Estimates for ideal, clean interfaces

Q: What does ML-predicted r2SCAN+rVV10 give for a film of HoRh(100) [Pm-3m] on LaMg(110) [Pm-3m]?
A: The work of separation is 3.17 J/m².

Q: What does ML-predicted r2SCAN+rVV10 give for a film of HfGe2(021) [Cmcm] on Ta3S2(010) [Aem2]?
A: The work of separation is 0.46 J/m².

Q: What does ML-predicted r2SCAN+rVV10 give for a film of LaMg(100) [Pm-3m] on SrF2(110) [Fm-3m] (remark: this method failed a lab check: work of separation)?
A: The work of separation is 0.89 J/m².

Task: estimate the ML-predicted r2SCAN+rVV10 result for P-3m1 Ta2C(01-11) on Fm-3m Ag(111).
Answer: work of separation 2.45 J/m²